Estimates for ideal, clean interfaces

Within estimated r2SCAN+rVV10, a cubic CdS(110)/tetragonal Ba$_2$CaWO$_6$(001) junction is found to have a W$_{sep}$ of 0.9 J m-2. Within estimated r2SCAN+rVV10, a rhombohedral NaNO$_3$(10$\bar{1}$1)/cubic BeSe(110) junction is found to have a W$_{sep}$ of 0.2 J m-2. P4/mmm NbIr(101) on I41/a BaMoO4(101) was studied in estimated r2SCAN+rVV10 (remark: this method failed a lab check: work of separation), where its W$_{sep}$ equals 1 J m-2. P-3m1 Ge2As2Te5(0001) on R-3m CuRhO2(11-20) was studied in estimated r2SCAN+rVV10, where its W$_{sep}$ equals 1.1 J m-2.